Surrogate-model predictions

film of Ti3Se4(10-10) (P63/m) on manganese antimonide (10-10) (P63/mmc)
functional: ML-estimated r²SCAN+rVV10
interfacial work of separation: 1.1 J m⁻²

film of Sr3Sn2O7(100) (Cmcm) on magnesium aluminate (100) (Fd-3m)
functional: ML-estimated r²SCAN+rVV10
interfacial work of separation: 1.8 J m⁻²

Ga-terminated Ti2GaC(0001) with a cobalt(0001) overlayer
functional: ML-estimated r²SCAN+rVV10
remark: this method has passed no lab check, and failed one on pairs that react
interfacial work of separation: 3.9 J m⁻²

film of zirconium diboride (0001) (P6/mmm) on copper germanium telluride (121) (Imm2)
functional: ML-estimated r²SCAN+rVV10
interfacial work of separation: 2.8 J m⁻²

film of AlInN2(010) (Pmc21) [wurtzite (10-10)] on lanthanum vanadate (010) (P21/c)
functional: ML-estimated r²SCAN+rVV10
interfacial work of separation: 1 J m⁻²

P63/mcm Zr5Al3C(0001) on Pm-3m TmAu(111)
functional: ML-estimated r²SCAN+rVV10
interfacial work of separation: 3.1 J m⁻²

film of nickel monoboride (111) (Cmcm) on palladium(100) (Fm-3m)
functional: ML-estimated r²SCAN+rVV10
interfacial work of separation: 4 J m⁻²

film of chromium(100) (Im-3m) on tin telluride (100) (Fm-3m)
functional: ML-estimated r²SCAN+rVV10
remark: this method failed a lab check: work of separation
interfacial work of separation: 1.7 J m⁻²

film of Na3AgO2(110) (Ibam) on zinc gallate (100) (Fd-3m)
functional: ML-estimated r²SCAN+rVV10
interfacial work of separation: 2.2 J m⁻²

film of strontium molybdate (001) (I41/a) on SiGe(110) (F-43m)
functional: ML-estimated r²SCAN+rVV10
interfacial work of separation: 0.7 J m⁻²

Re-terminated rhenium diboride (0001) with a cerium(111) overlayer
functional: ML-estimated r²SCAN+rVV10
remark: this method has passed no lab check, and failed one on pairs that react
interfacial work of separation: 3.9 J m⁻²

film of copper zinc silicon sulfide (010) (Pmn21) on copper aluminum oxide (01-12) (R-3m)
functional: ML-estimated r²SCAN+rVV10
interfacial work of separation: 0.7 J m⁻²

Fd-3m CoAl2O4(100) on P4mm PbTiO3(100)
functional: ML-estimated r²SCAN+rVV10
interfacial work of separation: 2.2 J m⁻²

film of Ta2Ni(101) (I4/mcm) on V3B2(100) (P4/mbm)
functional: ML-estimated r²SCAN+rVV10
interfacial work of separation: 5.6 J m⁻²

P4/nmm PaAs2(001) on Pm-3m NbO(100)
functional: ML-estimated r²SCAN+rVV10
interfacial work of separation: 2.3 J m⁻²

film of diplatinum silicide (112) (I4/mmm) on magnesium niobate (010) (Pbcn)
functional: ML-estimated r²SCAN+rVV10
remark: this method failed a lab check: work of separation
interfacial work of separation: 1 J m⁻²